Surrogate-model predictions

[estimated r2SCAN+rVV10] In6WO12(12-3-1) (R-3) with a niobium nitride (100) (Fm-3m) overlayer (remark: this method failed a lab check: work of separation): work of separation = 2.16 J/m²
[estimated r2SCAN+rVV10] SrGd2O4(001) (Pnma) with a nickel monoaluminide (110) (Pm-3m) overlayer (remark: this method failed a lab check: work of separation): work of separation = 1.17 J/m²